Short answer: ML-estimated band-gap energy of Br₁.₆CdCl₀.₄ (space group R-3m, no. 166) is 4.8 electron volts.
Short answer: ML-estimated band-gap energy of Na₂VCuS₄ is 1.6 electron volts.
Short answer: ML-estimated heat of formation of FeH₂ is 0.28 eV atom⁻¹.
Short answer: ML-estimated specific resistance of Nb₄.₇₇Te₃.₇₆Se₀.₂₄ is 947 μΩ cm.
Short answer: ML-estimated band-gap energy of O9Pd3Ta2Zn is 2.6 electron volts.
Short answer: ML-estimated temperature of fusion of YbSiNi₂ is 1582 kelvin.
Short answer: ML-estimated band-gap energy of La₁.₂Sc₀.₈VCoO₆ is 1.8 electron volts.
Short answer: ML-estimated thermal conductivity of Ba3TiBe2O7 is 1.07 W/(m K).
Short answer: ML-estimated polycrystalline Young's modulus of V₂W₅ is 338 GPa.
Short answer: ML-estimated low-frequency dielectric constant of Cs₂Sb₃As₂.₉₇V₀.₀₃O₁₃ is 10.2.
Short answer: ML-estimated band-gap energy of LiIn2.95Al0.05Sb2Te2 is 0.9 electron volts.
Short answer: ML-estimated band-gap energy of Ga0.05In0.95As is 0.47 electron volts.